Neural-network predictions for materials that may not exist (not first-principles results):

[ML-r2SCAN meta-GGA] YSc₅V₆Sn₈ (201̄) surface [No. 5]: adsorption energy of H by r2SCAN = -0.95 eV
[ML-r²SCAN+rVV10] amorphous Si54Mo38Bi8 oxynitride with 48% N (remark: a learned potential made the glass): density = 4.48 g/cm³
[ML-r2SCAN meta-GGA] SiO₂/HfO₂ (amorphous, oxide dipole layer with Cs/Ta = 75/25) (remark: a learned potential made the glass; this method failed a lab check; the HfO2 is largely crystalline): threshold shift = -1.679 V
[ML-r²SCAN with HSE06 band edges] KHfS₂F [No. 11], Pm_K center, optimal growth conditions for forming the defect (remark: further charges may be stable): formation energy with Fermi level in mid gap = -0.68 eV
[ML-r2SCAN meta-GGA] ZrHf3N4 [Pm-3m]: shear modulus = 171 GPa
[ML-r2SCAN meta-GGA] KNi₃Ir₂ (101̄0) surface [No. 191]: surface energy = 0.93 J/m²
[ML-r²SCAN+U] BMnVO5 [P-1], B and Mn on each other's sites, charge: 0: energy to exchange two nearby atoms = 2.15 eV
[ML-r2SCAN meta-GGA] zirconium aluminum silicon oxynitride glass (Al/(Zr+Al+Si) = 0.34, Si/(Zr+Al+Si) = 0.16, N/(N+O) = 0.29) (remark: a learned potential made the glass): static dielectric constant = 17.2
[ML-r2SCAN meta-GGA] Y₂Ni₃ScAl₄ [No. 115]: formation energy = -0.52 eV per atom
[ML-HSE06 hybrid DFT] LiCuInGaTe₄ [No. 82]: predicted band gap = 1.75 eV
[ML-HSE06 with spin–orbit coupling] interface of In₀.₆₂₅Ga₀.₃₇₅As₀.₆₈₇₅P₀.₃₁₂₅ with In₀.₆₈₇₅Ga₀.₃₁₂₅As₀.₆₂₅Sb₀.₃₇₅ grown on InP(001) (remark: this method failed a lab check): electron barrier from the first layer into the second = 0.00 eV
[ML-r2SCAN meta-GGA] ThGe₂O₆ [No. 13] (remark: without LO-TO splitting): highest zone-center phonon = 877 cm⁻¹
[ML-r2SCAN meta-GGA] Ti₃In deposited on SiO₂ (remark: a learned potential made the glass; this method failed a lab check): effective work function = 4.00 eV
[ML-r²SCAN+rVV10] AuAl₂(111) contact to 1L PtS₂: unrelaxed work of separation = 1.14 J/m²
[ML-r²SCAN+rVV10] HfN(100) contact to 1L WSi₂N₄: unrelaxed work of separation = 0.70 J/m²
[ML-r²SCAN+rVV10] Ir(001) in contact with GaPO₄(011̄2) (remark: this method failed a lab check): work of separation = 1.25 J/m²